# Surrogate-model predictions for possibly hypothetical materials

ML-r2SCAN gives Li2Pd5Si (P4/mmm) a cohesive energy of 4.06 eV/atom.

ML-r²SCAN+rVV10 predicts that Pd3BaS4 (No. 223) has a cohesive energy of 4.44 eV/atom.

ML-r2SCAN gives PtRbAtO6 (No. 149) a cohesive energy of 3.43 eV/atom.

ML-r2SCAN gives K9Ba5Na4Mg5Be3H39 (P1) a cohesive energy of 2.43 eV/atom.

ML-r²SCAN+rVV10 predicts that Sr6Sc3UTeSe2 (I4/mmm) has a cohesive energy of 3.78 eV/atom.

ML-r2SCAN gives Al2Cu2Fe (No. 139) a cohesive energy of 4.15 eV/atom.

ML-r2SCAN predicts that Zr6NaO8 (No. 225) has a cohesive energy of 6.77 eV/atom.

ML-r2SCAN gives Nd3SrCsO6 (No. 20) a cohesive energy of 6.06 eV/atom.

ML-r2SCAN predicts that PtLiK3O4 (No. 15) has a cohesive energy of 3.74 eV/atom.

ML-r²SCAN+rVV10 predicts that AgNb2S4 (Pm) has a cohesive energy of 5.24 eV/atom.

ML-r2SCAN gives Al2Sr3Si3O12 (No. 230) a cohesive energy of 6.31 eV/atom.

ML-r2SCAN predicts that Sc14MgAl (P4/mmm) has a cohesive energy of 3.83 eV/atom.